Neural-network predictions for materials that may not exist.

With ML-r²SCAN+U+rVV10 shifted to the HSE06 gap, we obtain for the potassium manganese bromide K$_4$MnBr$_6$ in #167 a direct absorption at 589 nm of 0 per μm.

With ML-DFT (r2SCAN), we obtain for ZrAl11Zn in C2/m a states at Fermi level of 0.43 per eV per atom.

Calculations on C$_6$H$_7$Br$_2$NO in #14 with ML-r²SCAN+rVV10 shifted to the HSE06 gap yield a birefringence at 589 nm of 0.3.

Calculations on Ta$_2$Zn$_2$Co$_3$Sn$_5$Au$_4$ in #194 with ML-DFT (r2SCAN) yield a magnetic moment of 0.00 μB/atom.

Calculations on the silver platinum selenide AgPtSe$_2$ in #2 with ML-r²SCAN+rVV10 yield a mean sound speed of 1.8 km/s.

Calculations on the aluminum tin selenide Al$_2$SnSe$_4$ in #12 with ML-r²SCAN+rVV10 yield a universal anisotropy index of 1.8.

Calculations on Sr4Pt2Ga3 in C2/m with ML-DFT (r2SCAN) yield a states at Fermi level with spin-orbit coupling of 0.48 per eV per atom.

Calculations on Ag$_5$(PO$_4$)Se in #129 with ML-r²SCAN+SOC yield a valence spin splitting coefficient α of 0.000 eV Å.

With ML-DFT (r2SCAN), we obtain for Ca7ScGa2Co2Sn7 in P4/mmm a colour CIELAB (L*) of 77.

Calculations on the V-Fe-Ni compound VFeNi$_2$ in #123 with ML-DFT (r2SCAN) yield a resistivity times mean free path of 13 ×10⁻¹⁶ Ω m².

Calculations on the lithium yttrium rhodium selenide Li$_3$Y$_2$RhSe$_6$ in #12 with ML-DFT (r2SCAN) yield a predicted least direct gap with spin-orbit coupling of 1.3 eV.

Calculations on Yb/ZnO(0001) with ML-r²SCAN with HSE06 band edges (remark: this method failed a lab check) yield a hole barrier of 2.7 eV.

Calculations on the Y-Sc-In compound Y$_2$Sc$_9$In in #216 with ML-DFT (r2SCAN) yield a permittivity at 633 nm (ε1) of -5.

Calculations on the Co-Pt compound Co$_{13}$Pt$_3$ in #143 with ML-DFT (r2SCAN) yield a hydrostatic bulk modulus of 218 GPa.

Calculations on Na$_2$PbP$_4$O$_{12}$ in #82 with ML-DFT (r2SCAN) yield a hole Frohlich coupling of 8.

Calculations on Li$_3$ErVSb$_2$H$_9$Ir$_4$ in #31 with ML-r²SCAN shifted to the HSE06 gap yield a direct absorption at 589 nm of 20 per μm.

With ML-DFT (r2SCAN), we obtain for a neutral As-site vacancy (VAs) in Ga$_2$AlAsTe$_3$ in #8 (under arsenic-rich conditions) a unrelaxed formation energy of 3.5 eV.

Calculations on Ni2GeTe3 in P-3m1 with ML-r²SCAN+rVV10 yield an interband ε2 (0.75 eV) of 55.

Calculations on ZnIn4Al in P6/mmm with ML-DFT (r2SCAN) yield an interband ε2 (0.5 eV) of 188.

Calculations on the Mg-V-Ga-Au compound Mg$_2$V$_{21}$Ga$_8$Au$_5$ in #225 with ML-DFT (r2SCAN) yield a sunlight absorbed by an opaque piece of 44 %.

Calculations on LaFePtSi2 in I-4m2 with ML-DFT (r2SCAN) yield a states at Fermi level of 0.55 per eV per atom.

Calculations on SrMg$_{24}$Mn$_4$Ni$_3$O$_{32}$ in #2 with ML-r²SCAN+U yield a hole mass (along c) of 6 m_e.

With ML-DFT (r2SCAN), we obtain for La2SeNa3P4 in P-4m2 an interband ε2 (1.5 eV) of 3.1.

Calculations on the copper cadmium gallium sulfide CuCd$_2$GaS$_4$ in #194 (T/K = 300) with ML-DFT (r2SCAN) yield a lattice thermal conductivity of 3.6 W/(m K).

With ML-r²SCAN+rVV10, we obtain for BaMo$_6$Te$_3$S$_3$ in #174 a resistivity times mean free path along worst axis of 591 ×10⁻¹⁶ Ω m².

Calculations on Ba$_6$GdMn(BO$_3$)$_6$ in #2 with ML-r²SCAN+U yield a lead of parallel spins over the best other order of -1 meV per magnetic atom.

Calculations on the Ru-Ga compound RuGa in #198 with ML-DFT (r2SCAN) yield a reflectance (dip in reflectance) of 44 %.

Calculations on PoNb$_4$O$_{12}$ in #142 with ML-r²SCAN shifted to the HSE06 gap yield a refractive index at long wavelengths of 2.4.

With ML-r²SCAN shifted to the HSE06 gap, we obtain for KBi(SO$_4$)$_2$ in #2 a Abbe number of 43.

With ML-DFT (r2SCAN), we obtain for the lanthanum zinc oxide La$_2$ZnO in #63 a mean interband ε2 from 800 to 2500 nm of 35.

Calculations on Cu2SnSi in Pmmn with ML-DFT (r2SCAN) yield a mean interband ε2 from 800 to 2500 nm of 52.

With ML-r²SCAN+rVV10, we obtain for Bi(0001) on NaTaO3(120) (orthorhombic perovskite structure) (remark: this method failed a lab check) a work of adhesion (at most twice the metal's surface energy) of 0.27 J/m².